Approximate values from a learned model

K0.5Na0.5NbO3/La0.5Y0.5ScO3 on KTa0.25Sb0.75O3(001) by an ML model of a dielectric-dependent hybrid with spin–orbit coupling (remark: this method failed a lab check) → valence band offset Ev(K0.5Na0.5NbO3) − Ev(La0.5Y0.5ScO3) 0.08 eV
LaScO3/BaZr0.5Sn0.5O3 on BiGa0.75In0.25O3(001) by an ML model of a dielectric-dependent hybrid with spin–orbit coupling (remark: this method failed a lab check) → valence band offset Ev(LaScO3) − Ev(BaZr0.5Sn0.5O3) 0.59 eV
PbHf0.25Sn0.75O3/Sr0.5Pb0.5HfO3 on BaZr0.5Sn0.5O3(001) by an ML model of a dielectric-dependent hybrid with spin–orbit coupling (remark: this method failed a lab check) → valence band offset Ev(PbHf0.25Sn0.75O3) − Ev(Sr0.5Pb0.5HfO3) -0.22 eV
β-Ga1.25Al0.75O3/β-In0.25Al0.75GaO3 heterostructure (substrate: β-Al1.25In0.25Ga0.5O3(010)) by an ML model of a dielectric-dependent hybrid with spin–orbit coupling (remark: this method failed a lab check) → valence band offset Ev(β-Al0.75Ga1.25O3) − Ev(β-Al0.75In0.25GaO3) -0.01 eV